Formula, Space group, Theory, Static dielectric constant κ
CsCdCrCl6, P312, ML-r2SCAN+U and HSE06, 5.33
PbFeClN6, P312, ML-HSE, 17.6
In2TeSe, P-6m2, ML-r2SCAN+rVV10, 10.9
Sm3PO7, C2221, ML-r²SCAN, 16.7
Ru2Te2SeS, P21, ML-r2SCAN and r2SCAN+rVV10, 21.9
MgGe(PO4)2, C2/c, ML-r²SCAN, 7.6
AgZnGaTe3, C2221, ML-r²SCAN, 11.7
MgPdNb2O8, P2, ML-r²SCAN, 25.2
Sr2SiO4, Pnma, ML-r2SCAN0, 7.8
BaMn2V2O8, R-3, ML-r2SCAN+U and HSE06, 13.7
K2PbTe2, P21/c, ML-r2SCAN and r2SCAN+rVV10, 10.7
YGaO3, Pnma, ML-r²SCAN, 18.7
NaCuSi6As6, P2/m, ML-r2SCANh, 10.1
Ge8Te7Se, R3m, ML-r2SCAN and r2SCAN+rVV10, 87
LaHfNbO6, R3, ML-r²SCAN, 27.8
CdMn4S5, I4/m, ML-r2SCAN and r2SCAN+rVV10, 25.1
Ba3As4O13, C2/c, ML-r²SCAN, 9.5
BeThPO4N, P21/c, "ML-r2SCAN, with HSE06's ε∞", 15.8
Li2Ta2H9F3, P21/c, ML-r²SCAN, 8.4
MnZrS3, R3c, "ML-r2SCAN, with HSE06's ε∞", 27.8
Y2TeSe2, Immm, ML-r2SCAN and r2SCAN+rVV10, 14.4
Cu4(SO4)Te, P213, ML-HSE, 10.9
K6OCl4, R-3c, ML-r2SCANh, 5.85
Al2Mo3O12, Ia-3d, ML-PBEsol+U, 6.43